Estimates, from a fitted model

For each compound: ML-estimated thermal conductivity k [W/m·K]; ML-estimated formation enthalpy [eV/atom]
BaCaBiS3F 0.85, -2.02
aluminum cerium boride (Al0.15CeB6.05) 35.9, -0.55
mercury sulfide (HgS2) 1.50, -0.17
hafnium cobalt arsenide (Hf6Co3As11) 3.78, -0.80
GaS0.7Se0.3Cl 1.55, -1.14
gallium potassium telluride (GaKTe2) (I-42d, No. 122) 1.42, -0.81
Mg3As2Te6 1.02, -0.55
Cs6KMnSbTe6 0.468, -1.02